KLiPdF6 (No. 149); ML-DFT-HSE06; estimated band gap E_g: 4.67 eV
a-SiO2/(Po,Lu)O_x/a-HfO2 (Po:Lu = 75:25 in the interlayer); ML-DFT-r2SCAN (remark: a learned potential made the glass; this method failed a lab check; the HfO2 is largely crystalline); threshold voltage shift ΔV_th: -0.772 V